Estimates, from a fitted model

Columns: ML-estimated low-frequency dielectric constant; ML-estimated band gap [eV]; ML-estimated thermal conductivity [W/mK]
Al2Cu0.82Zn0.18O4 | 9.2 2.89 7.6
NiGeH2O4 | 7.9 4.07 4.49
Li4IBr3 | 13.1 6.47 1.00
Se9Sr3Ta2Zn | 23.7 1.33 0.61
Sn2Dy6O13 | 15.4 4.62 2.44
Cr1.98Mn0.02O3 | 12.6 3.13 13.4
Ga1.9Sc0.1O3 | 12.4 5.07 7.1
Rb5Mn3GeF15 | 6.9 5.74 1.50
Sm4LiCrS8 | 18.7 1.52 0.93
KSmNb2O7 | 49.8 3.60 1.32
Bi0.6La1.4Se3 | 44.2 0.72 0.77
LiDy3Br10 | 9.0 4.85 0.51
La2CdSnO6 | 19.3 3.91 3.11
Ba1.9Sr0.1YNbCe0.016O6.032 | 43.2 3.80 2.89
Be0.2Mg0.8O | 9.8 7.81 17.2
Ba2InNb0.4Ta0.6Mo0.02O6.06 | 30.0 3.72 3.26
Ho2Mn3C4Br2O11 | 9.6 3.96 2.14
BrO | 4.76 3.40 2.15
NdCrHO5 | 10.9 2.55 2.05
TmZn3S4 | 11.5 2.85 2.82
Ba2BiSb0.85Ru0.15O6 (R-3) | 29.3 1.91 1.58
AgCO (R3m) | 7.7 2.70 1.58
LaSr2TaO6 (C2/m) | 30.2 4.60 1.84
PbTi0.3Hf0.7O3 (P4mm) | 191 3.68 1.50
AgAlMoO8W | 11.3 2.97 1.36
Sr2GdNbO6 | 31.6 3.98 2.25
BaBe3S4 | 9.2 3.87 3.82
Ba1.98Sr0.02YNbCe0.016O6.032 | 43.0 3.81 3.06
Na3InO3 | 8.2 3.15 3.69
CsTaO3 | 127 3.86 3.24
RbInAs2O7 | 8.2 4.08 2.50
AgLiO4W | 10.4 3.34 1.26